Estimates for ideal, clean interfaces

Within ML-estimated r2SCAN+rVV10, AuSn(10-11) on top of Cu<sub>2</sub>CdGeTe<sub>4</sub>(001) (remark: this method failed a lab check: work of separation) is found to have a work of separation of 0.84 J/m².